Surrogate-model predictions

With estimated r2SCAN+rVV10, we obtain for Pm-3n Mo3Ge(100) on P63/mmc AlTi4N3(0001) a work of separation W_sep of 4.92 J/m2.
Calculations on cubic HfC(100)/cubic ZrN(100) with estimated r2SCAN+rVV10 yield a work of separation W_sep of 4.12 J/m2.
With estimated r2SCAN+rVV10, we obtain for I4/mmm WSi2(001) on P4/mmm CoPt(100) a work of separation W_sep of 4.57 J/m2.
With estimated r2SCAN+rVV10, we obtain for Pm-3m BaNbO3(100) on Pm-3m NbIr3(100) a work of separation W_sep of 4.21 J/m2.
Calculations on Fe(110) in contact with TiAl-ended Ti₃AlN(001) with estimated r2SCAN+rVV10 (remark: this method has passed no lab check, and failed one on pairs that react) yield a work of separation W_sep of 3.71 J/m2.
Calculations on hexagonal Tm(0001)/cubic AcH₂(111) with estimated r2SCAN+rVV10 yield a work of separation W_sep of 1.76 J/m2.
With estimated r2SCAN+rVV10, we obtain for CuAu(101) in contact with VSi-ended V₃Si(001) (remark: this method has passed no lab check, and failed one on pairs that react) a work of separation W_sep of 3.37 J/m2.
Calculations on rhombohedral SrSn₂As₂(0001)/hexagonal BN(0001) with estimated r2SCAN+rVV10 (remark: this method failed a lab check: work of separation) yield a work of separation W_sep of 0.27 J/m2.
With estimated r2SCAN+rVV10, we obtain for hexagonal MnSb(101̄1)/orthorhombic W₂C(010) a work of separation W_sep of 3.21 J/m2.
With estimated r2SCAN+rVV10, we obtain for orthorhombic CoGe₂(110)/monoclinic CaAl₄O₇(100) (remark: this method failed a lab check: work of separation) a work of separation W_sep of 0.81 J/m2.
Calculations on Nb(110) in contact with LiYF₄(112) with estimated r2SCAN+rVV10 (remark: this method failed a lab check: a work of adhesion's change between two substrates) yield a work of separation W_sep of 0.76 J/m2.
With estimated r2SCAN+rVV10, we obtain for orthorhombic YGe₃(010)/tetragonal Tb₂O₂Te(101) (remark: this method failed a lab check: work of separation) a work of separation W_sep of 1.53 J/m2.
Calculations on P63/mmc Nb2GaC(10-10) on R-3m MgCN2(01-12) with estimated r2SCAN+rVV10 (remark: this method failed a lab check: work of separation) yield a work of separation W_sep of 0.63 J/m2.
Calculations on trigonal Se(101̄0)/tetragonal CoF₂(100) with estimated r2SCAN+rVV10 yield a work of separation W_sep of 0.28 J/m2.
With estimated r2SCAN+rVV10, we obtain for Al₃Sc(111) in contact with Pb-ended PbTiO₃(100) (remark: this method failed a lab check: a work of adhesion's change between two substrates) a work of separation W_sep of 0.89 J/m2.
Calculations on Sc(0001) in contact with CaMoO₄(112) with estimated r2SCAN+rVV10 (remark: this method failed a lab check: a work of adhesion's change between two substrates) yield a work of separation W_sep of 2.9 J/m2.